# Approximate values from a learned model for possibly hypothetical materials (not first-principles results)

an ML model of a dielectric-dependent hybrid + spin-orbit coupling run on β-AlIn0.25Ga0.75O3/β-Ga2O3 interface on a (010) β-In0.5Ga1.5O3 substrate (remark: this method failed a lab check) finished: valence band offset (β-AlIn0.25Ga0.75O3 relative to β-Ga2O3) = -0.10 eV
ML-r2SCAN+U+rVV10 run on rhombohedral Ca9ReO8(AsO4)2 (R-3m, #166) finished: predicted bandgap energy = 1.17 eV
ML-r2SCAN+rVV10 with HSE06 band edges run on α-Ta(110)/hexagonal ZnO(10-10) stack (remark: this method failed a lab check) finished: electron injection barrier = -0.14 eV
ML-r2SCAN run on Zn2CoAl3 (P63/mmc), (11-20) surface finished: surface energy per unit area = 1.21 J/m2
ML-r2SCAN run on amorphous As31Ge18Sb11Se40 (remark: a learned potential made the glass) finished: static dielectric constant ε0 = 15.0
ML-r2SCAN run on orthorhombic MgBeO2 (Pmn21, #31) finished: effective mass of a hole (m*h) = 1.88 m0
ML-r2SCANh run on cubic SrNd2O4 (Fd-3m, #227) finished: E_f = -3.45 eV/atom
ML-r2SCAN+rVV10 run on monoclinic NbSb2(20-1)/hexagonal Na3P(10-10) junction (remark: this method failed a lab check) finished: work of separation = 0.69 J/m2
ML-r2SCAN+rVV10 run on glassy AsSbTeSe (atomic ratio As:Sb:Te:Se = 26:17:21:36) (remark: a learned potential made the glass) finished: elastic modulus (E) = 18.1 GPa
ML-r2SCAN run on amorphous SiO2/HfO2 with an oxide layer of 50% Eu and 50% V (remark: a learned potential made the glass; this method failed a lab check; the HfO2 is largely crystalline) finished: threshold-voltage change (ΔVTH) = -0.274 V
ML-HSE06 run on triclinic NaFO4·2H2O (P-1, #2) finished: ε∞ = 2.04
ML-r2SCAN run on TiRh3/CdSe(000-1) stack finished: specific interfacial energy = 0.54 J/m2